Machine-learning estimates, not calculations

ML-estimated r²SCAN+rVV10 gives Pm-3n V3Sn(100) on Fm-3m KCl(100) (remark: this method failed a lab check: work of separation) a work of separation of 0.44 J/m².
ML-estimated r²SCAN+rVV10 predicts that Pd(111) covered by Sn(110) has a work of separation of 3.14 J/m².
ML-estimated r²SCAN+rVV10 predicts that Fm-3m CoSi2(111) on R-3m RbSmO2(0001) (remark: this method failed a lab check: work of separation) has a work of separation of 0.51 J/m².
ML-estimated r²SCAN+rVV10 predicts that La2O2Te(102) covered by bcc W(110) (remark: this method failed a lab check: work of separation) has a work of separation of 1.18 J/m².
ML-estimated r²SCAN+rVV10 gives Cs2HgO2(101) covered by YMg(100) (remark: this method failed a lab check: work of separation) a work of separation of 2.01 J/m².
ML-estimated r²SCAN+rVV10 predicts that Pmmn CuTe(001) on Fm-3m NaCl(100) (remark: this method failed a lab check: work of separation) has a work of separation of 0.18 J/m².
ML-estimated r²SCAN+rVV10 gives P-6m2 WC(10-10) on Fm-3m Pd(111) a work of separation of 4.31 J/m².
ML-estimated r²SCAN+rVV10 gives K3Sb(10-10) covered by Au(110) (remark: this method failed a lab check: work of separation) a work of separation of 1.26 J/m².
ML-estimated r²SCAN+rVV10 predicts that Pm-3m Ti3InN(110) on Cmcm HfGe2(021) has a work of separation of 3.69 J/m².
ML-estimated r²SCAN+rVV10 predicts that Ni2Ge(100) covered by MnIr(110) has a work of separation of 3.85 J/m².
ML-estimated r²SCAN+rVV10 predicts that an Al(111) coating on LiYF4(101) (scheelite type) (remark: this method failed a lab check: a work of adhesion's change between two substrates) has a work of separation of 0.39 J/m².
ML-estimated r²SCAN+rVV10 predicts that RbHoS2(10-14) covered by Mo2N(100) (remark: this method failed a lab check: work of separation) has a work of separation of 1.23 J/m².
ML-estimated r²SCAN+rVV10 predicts that CdTe(110) covered by YCo5(11-21) (remark: this method failed a lab check: work of separation) has a work of separation of 1.79 J/m².
ML-estimated r²SCAN+rVV10 predicts that TiSi2(001) [Cmcm] covered by ZrH2(101) has a work of separation of 2.45 J/m².
ML-estimated r²SCAN+rVV10 gives Fm-3m YH2(110) on Im-3m Cr(110) a work of separation of 1.9 J/m².
ML-estimated r²SCAN+rVV10 predicts that Ta2N(0001) covered by Cr3Si(111) has a work of separation of 6.04 J/m².
ML-estimated r²SCAN+rVV10 gives Re(0001) covered by AlB2-type YSi2(10-11) a work of separation of 3.6 J/m².
ML-estimated r²SCAN+rVV10 predicts that PtF4(010) covered by Ta2N(0001) (remark: this method failed a lab check: work of separation) has a work of separation of 6.57 J/m².
ML-estimated r²SCAN+rVV10 predicts that Li3N(10-10) covered by ScNiBi(110) has a work of separation of 1.32 J/m².
ML-estimated r²SCAN+rVV10 predicts that BaHBr(001) covered by LaRh2(110) (remark: this method failed a lab check: work of separation) has a work of separation of 0.65 J/m².
ML-estimated r²SCAN+rVV10 predicts that TaSe3(10-2) covered by Ti(10-11) has a work of separation of 2.9 J/m².
ML-estimated r²SCAN+rVV10 gives Zn2SnO4(001) [spinel (100)] covered by Cu2CdGeTe4(001) a work of separation of 0.92 J/m².
ML-estimated r²SCAN+rVV10 gives ZrTe5(010) covered by Al(100) a work of separation of 0.41 J/m².
ML-estimated r²SCAN+rVV10 predicts that a K(110) coating on SiO2(110) (rutile structure) (remark: this method failed a lab check: a work of adhesion's change between two substrates) has a work of separation of 0.89 J/m².